ML-r2SCAN gives AsV₄Cu₆ (Cmmm, orthorhombic) a resistivity at 300 K of 40.3 μΩ cm. ML-r²SCAN with HSE06 band edges predicts that Mg₂La on top of AlSb(001) (remark: this method failed a lab check) has an electron barrier of 0.58 eV. ML-r²SCAN+rVV10 predicts that CdS(001) surface (P4/nmm, tetragonal) has an ionization potential of 6.18 eV. ML-r²SCAN+rVV10 predicts that SrCa₂Sn₂Rh₂I₇F (P1̄, triclinic) has a hole mass of 1.05 m_e. ML-r²SCAN and r²SCAN+rVV10 predicts that SiCdO₃ (R3̄, rhombohedral) has a static permittivity of 11.3. ML-r²SCAN+rVV10 with HSE06 band edges predicts that NiAl(110) on Ca-ended CaZrO₃(010) has an electron barrier of 1.55 eV. ML-r²SCAN+rVV10 with HSE06 band edges predicts that C2/m In₂Ge₂O₇(010) with a P4₂/mbc SeO₂(100) overlayer has a valence offset (film less substrate) of -1.51 eV. ML-r²SCAN+rVV10 gives R-3m RbTbS2(0001) on F-43m GaAs(110) (remark: this method failed a lab check) a work of separation of 0.22 J/m². ML-r²SCAN+rVV10 with HSE06 band edges gives 1L-SnSe₂ supported on Os(0001) (remark: this method failed a lab check) an electron barrier of 0.32 eV. ML-LDA predicts that Sr₃Ir₂Sn₄(101) surface (C2/m, monoclinic) has a work function of 3.54 eV. ML-r2SCAN gives Ca₆La₄Nb₂CuBr₃O₂₈ (R3m, rhombohedral) a shear modulus of 47.3 GPa. ML-r2SCAN gives Ti₂Co₂GeTe (Pmc2₁, orthorhombic) a plasma frequency of 1.32 eV.